Rough figures, taken from calculations and perturbed at random.

With the approximate HSE06 functional, the transition level above valence band (0/-1) for an oxygen divacancy (VO–VO) in cubic scandium sesquioxide works out to 5.29 eV.
For reference, the approximate r2SCAN transition level above valence band (+6/+4) for a N–Y defect pair (NO–YZr) in hafnium zirconate (HfZrO4) (Pc, monoclinic, an ordered alloy) (remark: the host may rearrange around N_O–Y_Zr(+6); N_O–Y_Zr(+6) may not be converged; the host may rearrange around N_O–Y_Zr(+4); N_O–Y_Zr(+4) may not be converged) is about 0.23 eV.
This section concerns a P–F defect pair (P_Si–F_i) in zinc blende GeSi (an ordered alloy) (remark: P_Si–F_i(+2) can rearrange into a lower defect), whose transition level above valence band (+2/0) in approximate HSE06 is 0.06 eV.
The approximate HSE06 functional places the transition level above valence band (-3/-4) for a vacancy of Mg next to a vacancy of Mg in MgO (Fm-3m) (remark: v_Mg–v_Mg(-4) may not be converged) at 2.79 eV.
The transition level above valence band (0/-2) obtained with approximate r2SCAN for a S–vacancy defect pair (SO–VZn) in wurtzite zinc monoxide (remark: S_O–v_Zn can rearrange into a lower defect) is 0.48 eV.
Approximate PBE0 | Ga substituting for Hf (GaHf) in hafnium zirconate (HfZrO4) (Pc, monoclinic, an ordered alloy) (remark: the host may rearrange around Ga_Hf(+1)) | transition level above valence band (+1/0) | about 1.06 eV
We consider a F–Hf defect pair (FO–HfAl) in alpha-aluminum(III) oxide (R-3c, rhombohedral) (remark: some electrons of F_O–Hf_Al(-3) may be the host's own), for which the approximate r2SCAN transition level above valence band (-2/-3) is 7.3 eV.
Note on a Si–Si defect pair (SiHf–SiHf) in hafnium(IV) oxide (HfO2) (Pca21, orthorhombic): transition level above valence band (+1/0) with approximate r2SCAN is about 0.5 eV.
System: Al on Ga's site next to interstitial O in InGaZnO4 (P2/m, an ordered alloy); functional: approximate HSE06; transition level above valence band (+2/+1): 0.80 eV.
For reference, the approximate PBE0 transition level above valence band (+3/+1) for a C–Fe defect pair (CO–FeGa) in β-gallium sesquioxide is 3.22 eV.
The value we adopt for the approximate HSE06 transition level above valence band (+1/0) of N on O's site next to S on O's site in wurtzite ZnO (P63mc) (remark: N_O–S_O can rearrange into a lower defect) is 0.85 eV.
Within approximate r2SCAN, the transition level above valence band (-2/-3) for a C–Zn defect pair (CO–ZnAl) in corundum (aluminum(III) oxide) (remark: C_O–Zn_Al(-2) is lower with its parts further apart; C_O–Zn_Al(-3) has rearranged away from the named sites) comes to 4.54 eV.
The transition level above valence band (+2/+1) obtained with approximate HSE06 for C on O's site next to Mg on Si's site in α-quartz SiO2 (P3221) (remark: C_O–Mg_Si(+2) has rearranged away from the named sites; C_O–Mg_Si(+2) may not be converged; C_O–Mg_Si(+1) may not be converged) is 3.2 eV.
We consider a La–N defect pair (LaZr–NO) in baddeleyite (zirconium(IV) oxide) (remark: the host may rearrange around La_Zr–N_O(+4)), for which the approximate HSE06 transition level above valence band (+4/+3) is about 1.04 eV.
